Estimates from a network trained on simulations for real and hypothetical materials (not calculations).

1. Ti4Ir3Be(1 0 4) surface in P4/mmm: ML-r²SCAN surface energy 2.0 J/m2
2. tohdite (Al5O7(OH)): ML-HSE06 electronic permittivity 2.9
3. Co(0001) on RuSi(110) (caesium chloride structure): ML-r2SCAN+rVV10 (remark: this method failed a lab check) work of separation 4.1 J/m²
4. Al0.9375Ga0.0625As/In0.25Ga0.75P0.5Sb0.5 on GaAs(110): ML-HSE06 with spin–orbit coupling (remark: this method failed a lab check) hole barrier from the first layer into the second -1.1 eV